Within ML-HSE06 hybrid DFT, Zn3LaAs3 [Cm, No. 8] is found to have a predicted band gap of 0.6 eV.
Cu2NaK3H6 [I4cm, No. 108] was studied in ML-HSE06 hybrid DFT, where its predicted band gap equals 2.9 eV.
A (2 2 1) slab of Tm3B5O12 [P4_2/mnm, No. 136] was studied in ML-r2SCAN meta-GGA, where its surface energy equals 1.4 J/m².
BiSnBa2P [P2_1/m, No. 11] was studied in ML-r2SCAN+rVV10, where its bulk modulus equals 28 GPa.
A dilute Ca solute in Mn [Fm-3m] was studied in ML-r2SCAN meta-GGA, where its heat of solution from its element equals 2.0 eV.
The (20-1) surface of Y2RhCu2 [C2/m] was studied in ML-r2SCAN meta-GGA, where its work function equals 2.9 eV.
A neutral Ag vacancy in AgZnCd2InTeS4 [Aem2] (Ag-rich) was studied in ML-r2SCAN+rVV10, where its formation energy equals 0.8 eV.
Within ML-r2SCAN+rVV10 with HSE06 band edges, the ThP(100)/GaP(100) contact (remark: this method failed a lab check) is found to have an electron barrier of 1.2 eV.
Sr2OSe [P4/nmm, No. 129] (at 300 K) was studied in ML-r2SCAN+rVV10, where its isotopically pure lattice thermal conductivity equals 5 W/(m K).
LaCo2GaN [Cmcm] was studied in ML-DFT (PBEsol), where its resistivity at 300 K equals 66 μΩ cm.
Cd2H2SeSF2 [Pnma] was studied in ML-r2SCAN meta-GGA (remark: without LO-TO splitting), where its highest zone-center phonon frequency equals 2804 cm⁻¹.
Within ML-HSE06 hybrid DFT, Be on Al's site in Cs3Ga2AlTe6 [I4/mcm] (remark: further charges may be stable) is found to have a transition level above valence band (0/-1) of 0.3 eV.